These calculated values have been blurred a little, so none is exact

{"formula": "CuAu-type InGaAs₂", "case": "substitutional Sn on the In site neighboring substitutional Zn on the Ga site (Sn(In)–Zn(Ga)), atomically ordered alloy", "xc": "approximate HSE06 hybrid DFT", "binding energy ((Sn(In)–Zn(Ga)) (q = 0) formed from Sn(In) (q = +1) + Zn(Ga) (q = -1), > 0 is attractive) [eV]": 0.23}
{"formula": "diamond cubic Si", "case": "Al on a lattice site neighboring Au on a lattice site (Al(Si)–Au(Si))", "xc": "approximate HSE06 hybrid DFT", "binding energy ((Al(Si)–Au(Si)) (q = -1) formed from Al(Si) (q = -1) + Au(Si) (q = 0), > 0 is attractive) [eV]": 0.62}
{"formula": "C", "sg": "Fd3̄m", "case": "Sn–vacancy pair (Sn(C)–Vac(C))", "xc": "approximate HSE06 hybrid DFT", "binding energy ((Sn(C)–Vac(C)) (q = 0) formed from Sn(C) (q = 0) + Vac(C) (q = 0), > 0 is attractive) [eV]": 9.55}
{"formula": "zinc blende CdTe", "sg": "F4̄3m", "case": "substitutional Na on the Cd site neighboring substitutional P on the Te site (Na(Cd)–P(Te))", "xc": "approximate HSE06 hybrid DFT", "remark": "the host may rearrange around Na_Cd–P_Te(0); a lower state of Na_Cd–P_Te(0) may be missing; the host may rearrange around P_Te(+1)", "binding energy ((Na(Cd)–P(Te)) (q = 0) formed from Na(Cd) (q = -1) + P(Te) (q = +1), > 0 is attractive) [eV]": 1.07}
{"formula": "diamond-cubic Ge", "sg": "Fd-3m", "case": "Al on Ge's site next to a vacancy of Ge", "xc": "approximate HSE06 hybrid DFT", "remark": "Al_Ge–v_Ge(-2) may not be converged", "binding energy (neutral defects, > 0 is attractive) [eV]": 1.07}
{"formula": "cubic GaSb", "case": "substitutional Zn on the Ga site neighboring a Ga vacancy defect (Zn(Ga)–Vac(Ga))", "xc": "approximate HSE06 hybrid DFT", "binding energy ((Zn(Ga)–Vac(Ga)) (q = -2) formed from Zn(Ga) (q = -1) + Vac(Ga) (q = -1), > 0 is attractive) [eV]": -0.17}
{"formula": "wurtzite GaN", "sg": "P63mc", "case": "As on N's site next to interstitial Li", "xc": "approximate HSE06 hybrid DFT", "binding energy ((As(N)–Liᵢ) (q = +2) formed from As(N) (q = +1) + Liᵢ (q = +1), > 0 is attractive) [eV]": -0.31}
{"formula": "ferroelectric orthorhombic HfO₂", "case": "substitutional Al on the Hf site neighboring substitutional F on the O site (Al(Hf)–F(O))", "xc": "approximate HSE06 hybrid DFT", "binding energy ((Al(Hf)–F(O)) (q = +1) formed from Al(Hf) (q = 0) + F(O) (q = +1), > 0 is attractive) [eV]": 0.24}
{"formula": "β-Ga₂O₃", "sg": "C2/m", "case": "substitutional Be on the Ga site neighboring substitutional Zr on the Ga site (Be(Ga)–Zr(Ga))", "xc": "approximate HSE06 hybrid DFT", "binding energy ((Be(Ga)–Zr(Ga)) (q = 0) formed from Be(Ga) (q = -1) + Zr(Ga) (q = +1), > 0 is attractive) [eV]": 0.56}
{"formula": "wurtzite AlN", "sg": "P63mc", "case": "Ca on Al's site next to Ca on Al's site", "xc": "approximate HSE06 hybrid DFT", "binding energy ((Ca(Al)–Ca(Al)) (q = -2) formed from Ca(Al) (q = -1) + Ca(Al) (q = -1), > 0 is attractive) [eV]": -0.86}
{"formula": "α-Al₂O₃", "sg": "R3̄c", "case": "substitutional Mg on the Al site neighboring substitutional Mg on the Al site (Mg(Al)–Mg(Al))", "xc": "approximate HSE06 hybrid DFT", "binding energy ((Mg(Al)–Mg(Al)) (q = +1) formed from Mg(Al) (q = 0) + Mg(Al) (q = +1), > 0 is attractive) [eV]": -0.14}
{"formula": "bixbyite In₂O₃", "sg": "Ia3̄", "case": "substitutional Hf on the In site neighboring substitutional Si on the In site (Hf(In)–Si(In))", "xc": "approximate HSE06 hybrid DFT", "binding energy (E_F at midgap, > 0 is attractive) [eV]": 0.24}
{"formula": "zinc blende SiGe", "sg": "F4̄3m", "case": "substitutional As on the Si site neighboring the H interstitial (As(Si)–Hᵢ), atomically ordered alloy", "xc": "approximate HSE06 hybrid DFT", "remark": "As_Si–H_i(0) can rearrange into a lower defect; As_Si–H_i can rearrange into a lower defect", "binding energy (E_F at midgap, > 0 is attractive) [eV]": 0.36}
{"formula": "α-quartz SiO₂", "sg": "P3₂21", "case": "substitutional Ga on the Si site neighboring substitutional Sn on the Si site (Ga(Si)–Sn(Si))", "xc": "approximate HSE06 hybrid DFT", "remark": "the host may rearrange around Ga_Si–Sn_Si(+1)", "binding energy ((Ga(Si)–Sn(Si)) (q = +1) formed from Ga(Si) (q = +1) + Sn(Si) (q = 0), > 0 is attractive) [eV]": 0.46}
{"formula": "InGaZnO₄ (indium gallium zinc oxide)", "sg": "P2/m", "case": "Ga-on-Zn antisite neighboring substitutional Sn on the Ga site (Ga(Zn)–Sn(Ga)), atomically ordered alloy", "xc": "approximate HSE06 hybrid DFT", "binding energy ((Ga(Zn)–Sn(Ga)) (q = +2) formed from Ga(Zn) (q = +1) + Sn(Ga) (q = +1), > 0 is attractive) [eV]": -0.56}
{"formula": "zinc blende GaAs", "case": "Ga-on-As antisite neighboring substitutional Mg on the Ga site (Ga(As)–Mg(Ga))", "xc": "approximate HSE06 hybrid DFT", "binding energy ((Ga(As)–Mg(Ga)) (q = +3) formed from Ga(As) (q = +1) + Mg(Ga) (q = -1) + 3 h⁺, > 0 is attractive) [eV]": 0.39}